Machine-learning estimates for known or invented materials (not calculations).

In2Mg2La2Ba [No. 166]; ML-r²SCAN; direction-averaged coefficient of linear thermal expansion (CLTE) at 300 K: 14.6 ppm/K
ZrTm22S30O2 [No. 166]; ML-r2SCAN+rVV10; direction-averaged coefficient of linear thermal expansion (CLTE) at 300 K: 9.3 ppm/K